CH<sub>5</sub>N<sub>3</sub> (space group P2<sub>1</sub>2<sub>1</sub>2<sub>1</sub>) / ML-r2SCAN+rVV10 and r2SCAN / maximum polar LO phonon wavenumber 3693 cm-1
Ga<sub>2</sub>MgS<sub>3</sub>Se (space group P1) / ML-r2SCAN+rVV10 and r2SCAN / abs(d<sub>h</sub>) 0.29 pC/N
Y6Ge2Se3S (space group C2/m) / ML-DFT (r2SCAN) / absorptive part of the interband relative permittivity at 0.5 eV 5.3
B<sub>4</sub>AlSi (space group P4/mmm) / ML-DFT (r2SCAN) / absorptive part of the interband relative permittivity at 1.25 eV 8.4
Sn<sub>3</sub>Co<sub>2</sub>Zr<sub>6</sub>N<sub>4</sub> (space group Ama2) / ML-DFT (r2SCAN) / saturation magnetic polarisation J<sub>s</sub> 0.012 T
Ti<sub>2</sub>SnO<sub>6</sub> (space group C2/c) / ML-DFT (r2SCAN) / maximum phonon gap width Δω<sub>max</sub> 0 cm-1
Pb2AmF8 (space group Imm2) / ML-DFT (r2SCAN) / longitudinal acoustic velocity 3.35 km/s
Pd<sub>14</sub>Co<sub>3</sub>Ba<sub>3</sub>C<sub>4</sub> (space group I4mm) / ML-DFT (r2SCAN) (remark: probably metallic, and in good metals electrons carry most of the heat) / minimum lattice thermal conductivity 0.717 W/m·K